Task: estimate the ML-r2SCAN, from the Fermi surface result for TaNiCuY3 in P3m1.
Answer: mean plasma frequency 2.67 eV